Learned estimates of DFT results for real and hypothetical materials (not simulated directly)

ML-r2SCAN+rVV10 shifted to the HSE06 gap run on C₂₁H₁₅AsO₈ (P1, no. 1) finished: n(0) = 1.80
ML-r2SCAN+rVV10 shifted to the HSE06 gap run on Be1 Ga4 P4 Se1 (Pmn2₁, no. 31) finished: n(0) = 2.88
ML-r2SCAN shifted to the HSE06 gap run on K2 Ni1 O2 (Ibam, no. 72) finished: n(0) = 1.75
ML-r2SCAN+rVV10 shifted to the HSE06 gap run on B49 H26 (P1, no. 1) finished: n(0) = 2.10
ML-r2SCAN+rVV10 shifted to the HSE06 gap run on Cl4 H4 N1 Sc1 (I4₁/a, no. 88) finished: n(0) = 1.71
ML-r2SCAN+rVV10 shifted to the HSE06 gap run on Ba3 O1 S2 (C2/c, no. 15) finished: n(0) = 2.06
ML-r2SCAN shifted to the HSE06 gap run on Hg3 O24 Se2 Tm3 W4 (P1, no. 1) finished: n(0) = 2.11
ML-r2SCAN shifted to the HSE06 gap run on Ba5 Ga6 H2 (P3̄c1, no. 165) finished: n(0) = 3.71
ML-r2SCAN shifted to the HSE06 gap run on F6 Li1 V1 (C2/m, no. 12) finished: n(0) = 1.67
ML-r2SCAN+U shifted to the HSE06 gap run on Cs3V2Cl9 (P63/mmc) finished: n(0) = 1.77
ML-r2SCAN shifted to the HSE06 gap run on Ac2 Cs3 O6 Y1 (C2/m, no. 12) finished: n(0) = 1.91
ML-r2SCAN+rVV10 shifted to the HSE06 gap run on Bi1 Rb3 Te6 Y2 (C2/m, no. 12) finished: n(0) = 2.65
ML-r2SCAN+rVV10 shifted to the HSE06 gap run on I3 N1 Tl3 (P2₁/m, no. 11) finished: n(0) = 2.59
ML-r2SCAN shifted to the HSE06 gap run on Ba1 Cl6 Ru1 (R3̄m, no. 166) finished: n(0) = 2.09
ML-r2SCAN+rVV10 shifted to the HSE06 gap run on C₁₇H₁₀Br₂O₄Se (P1̄, no. 2) finished: n(0) = 1.89
ML-r2SCAN+rVV10 shifted to the HSE06 gap run on LiAgP2S6 (C2/m) finished: n(0) = 2.36
ML-r2SCAN shifted to the HSE06 gap run on F6 Y2 Zn1 (Fm3̄m, no. 225) finished: n(0) = 1.81
ML-r2SCAN+rVV10 shifted to the HSE06 gap run on C₄H₁₄N₂O₁₆Se₆Ba₂ (P1̄, no. 2) finished: n(0) = 1.77
ML-r2SCAN+rVV10 shifted to the HSE06 gap run on TaH12N3O16 (Immm) finished: n(0) = 1.61
ML-r2SCAN+rVV10 shifted to the HSE06 gap run on As1 Bi1 Ca4 S1 (I4mm, no. 107) finished: n(0) = 2.82
ML-r2SCAN+rVV10 shifted to the HSE06 gap run on C18H8F16Br2N4 (P-1) finished: n(0) = 1.68
ML-r2SCAN+rVV10 shifted to the HSE06 gap run on In2 S5 (Cc, no. 9) finished: n(0) = 2.57
ML-r2SCAN+rVV10 shifted to the HSE06 gap run on Ba1 O7 Pb1 V2 (Cc, no. 9) finished: n(0) = 2.07
ML-r2SCAN shifted to the HSE06 gap run on Ca2 N4 Np1 Y1 (P2/m, no. 10) finished: n(0) = 2.66